Machine-learning estimates for real and hypothetical materials (not calculations):

K2S14Zn13 (P-4m2, tetragonal), S vacancy (V_{S}), in the growth that favours it most
functional: ML-r2SCAN+rVV10 with HSE06 band edges
remark: further charges may be stable
energy of defect formation with the Fermi level at the gap centre: 1.6 eV